Estimated by a model fitted to DFT

## hcp Lu(0001)/orthorhombic Fe3Al2Si4(001) stack
ML-estimated r²SCAN+rVV10 results
work of separation: 3.87 J m⁻²

## orthorhombic VB(001)/trigonal CaZn2As2(10-11) stack
ML-estimated r²SCAN+rVV10 results
remark: this method failed a lab check: work of separation
work of separation: 2.05 J m⁻²

## cubic ZrIr3(110)/orthorhombic Ni2Ge(100) stack
ML-estimated r²SCAN+rVV10 results
work of separation: 4.53 J m⁻²

## pyrochlore Gd2Ti2O7(110)/orthorhombic P2O5(100) stack
ML-estimated r²SCAN+rVV10 results
work of separation: 0.61 J m⁻²

## MAX-phase Ti2AlN(0001)/L10 MnPt(110) stack
ML-estimated r²SCAN+rVV10 results
work of separation: 4.66 J m⁻²

## hexagonal NdGa2(10-12)/cubic TmAu(111) stack
ML-estimated r²SCAN+rVV10 results
work of separation: 2.4 J m⁻²

## I4/mcm CuAl2(101) on P63/mcm Sc5Ge3(10-11)
ML-estimated r²SCAN+rVV10 results
work of separation: 2.55 J m⁻²

## F-43m GaSb(100) on P63cm YInO3(10-10)
ML-estimated r²SCAN+rVV10 results
work of separation: 1.25 J m⁻²

## P4/mmm Ba2Nb5O9(001) on I4/mcm Ta2B(001)
ML-estimated r²SCAN+rVV10 results
work of separation: 3.16 J m⁻²

## tetragonal Ti5Se4(110)/cubic V3Ge(110) stack
ML-estimated r²SCAN+rVV10 results
work of separation: 2.67 J m⁻²

## hexagonal WC(10-10)/B20 PdGa(110) stack
ML-estimated r²SCAN+rVV10 results
work of separation: 2.79 J m⁻²

## α-MoGe2(101)/cubic Sc4C3(110) stack
ML-estimated r²SCAN+rVV10 results
remark: this method failed a lab check: work of separation
work of separation: 2.69 J m⁻²

## Pm-3m KMgF3(100) on P42/mnm MnO2(100)
ML-estimated r²SCAN+rVV10 results
work of separation: 0.95 J m⁻²

## tetragonal Nb4O5(100)/L21 Co2MnAl(110) stack
ML-estimated r²SCAN+rVV10 results
work of separation: 3.37 J m⁻²

## rhombohedral oxyfluoride-type YOF(0001)/Zr(0001) interface
ML-estimated r²SCAN+rVV10 results
remark: this method failed a lab check: a work of adhesion's change between two substrates
work of separation: 0.84 J m⁻²

## P63/mmc Ho(10-11) on P63/mmc VP(10-10)
ML-estimated r²SCAN+rVV10 results
work of separation: 3.32 J m⁻²